Surrogate-model predictions

1. HfZrO4 (space group Pc), Ca on Zr's site next to interstitial O, an ordered alloy: surrogate hybrid DFT (HSE06) (remark: shallow levels aren't counted) (0/+2) CTL above the VBM 0.88 eV
2. theta-alumina, pair made of scandium substituting for aluminum and iron substituting for aluminum: surrogate hybrid DFT (HSE06) (remark: shallow levels aren't counted) (−1/0) CTL above the VBM 3.87 eV